La4In4Re3N6O32 (P-1); ML-r2SCAN meta-GGA; effective mass of electrons 15.6 m₀
Ba2GdSbO6 (R-3); ML-r2SCAN meta-GGA; effective mass of electrons 0.52 m₀
HgMg2F6 (P-31m); ML-r2SCAN+U; effective mass of electrons 0.59 m₀
GaZrSbO6 (P42nm); ML-r2SCAN meta-GGA; effective mass of electrons 0.52 m₀